Neural-network predictions for materials that may not exist (not first-principles results):

| crystal | functional | remark | electron barrier from the first layer into the second [eV] |
|---|---|---|---|
| interface of ZnO with InxGa1−xN (x = 0.0625), pseudomorphic on ZnO(0001) | ML-HSE06 + SOC | this method failed a lab check | 0.14 |
| interface of Si1−xGex (x = 0.15625) with Si1−xGex (x = 0.4375), pseudomorphic on Si(001) | ML-HSE06 + SOC | this method failed a lab check | 0.10 |
| interface of Si1−xGex (x = 0.90625) with In0.6875Al0.3125As0.625P0.375, pseudomorphic on In0.55Ga0.45As(001) | ML-HSE06 + SOC | this method failed a lab check | 0.27 |
| interface of GaAs0.5625P0.1875Sb0.25 with Si, pseudomorphic on Si0.5Ge0.5(110) | ML-HSE06 + SOC | this method failed a lab check | -0.40 |
| interface of Al0.0625Ga0.9375As0.4375Sb0.5625 with MgSe1−xTex (x = 0.1875), pseudomorphic on InP(001) | ML-HSE06 + SOC | this method failed a lab check | 0.39 |
| In0.75Ga0.25P/GaAs on In0.375Ga0.625As(001) | ML-HSE06 + SOC | this method failed a lab check | -0.10 |
| interface of In0.875Al0.125P0.3125Sb0.6875 with InxGa1−xSb (x = 0.125), pseudomorphic on GaSb(001) | ML-HSE06 + SOC | this method failed a lab check | 0.18 |
| interface of InSb with AlAs1−xSbx (x = 0.875), pseudomorphic on InP(001) | ML-HSE06 + SOC | this method failed a lab check | 0.49 |
| Al0.9375Ga0.0625As0.5P0.5/AlP on In0.5625Al0.4375P(110) | ML-HSE06 + SOC | this method failed a lab check | -0.20 |
| interface of InxAl1−xAs (x = 0.0625) with In0.1875Al0.0625Ga0.75As, pseudomorphic on GaAs(001) | ML-HSE06 + SOC | this method failed a lab check | -0.26 |
| interface of InAs0.1875P0.75Sb0.0625 with Cd0.875Mg0.125S0.6875Se0.3125, pseudomorphic on GaAs(001) | ML-HSE06 + SOC | this method failed a lab check | -0.12 |
| interface of InxGa1−xAs (x = 0.625) with In0.25Ga0.75As0.5P0.5, pseudomorphic on GaAs(001) | ML-HSE06 + SOC | this method failed a lab check | 0.52 |
| Si0.46875Ge0.53125/Si0.8125Ge0.1875 on GaAs(001) | ML-HSE06 + SOC | this method failed a lab check | -0.31 |
| interface of ZnxMg1−xSe (x = 0.1875) with InxGa1−xAs (x = 0.0625), pseudomorphic on Al0.1875Ga0.8125P(001) | ML-HSE06 + SOC | this method failed a lab check | -0.01 |
| GaAs/In0.3125Al0.5625Ga0.125P on GaAs0.8125P0.1875(001) | ML-HSE06 + SOC | this method failed a lab check | -0.01 |
| interface of In0.6875Ga0.3125As0.625Sb0.375 with InxAl1−xAs (x = 0.5625), pseudomorphic on InAs(110) | ML-HSE06 + SOC | this method failed a lab check | 0.16 |